Ga4Ge2Pd12Pt9 (C2/m) by ML-r2SCAN meta-GGA → plasmonic quality −ε1/ε2 at 633 nm 0.31
K3 Rb3 S12 Sb5 Sc1 (#1) by ML-r2SCAN+rVV10 → hole density of states mass 3.22 m_e